formula & symmetry & functional & universal anisotropy index \\
\hline
Si10H18CaCl2N2O4 & P21/c & ML-r2SCAN+rVV10 & 1.17 \\
Rh3In14Zn9Ta & Fm-3m & ML-r2SCAN & 0.130 \\
ZrMnN2 & I41/amd & ML-r2SCAN & 0.222 \\
Ru2NbHf3 & P4/mmm & ML-r2SCAN & 0.194 \\
ordered BaHf0.25Ti0.75O3 & R-3m & ML-r2SCAN & 0.76 \\
Nb2Th3 & I4/mmm & ML-r2SCAN & 0.50 \\
La2PtPdGe4 & Amm2 & ML-r2SCAN & 0.187 \\
Pd4Ir11Ga3Al6Ca16 & P21/c & ML-r2SCAN & 0.39 \\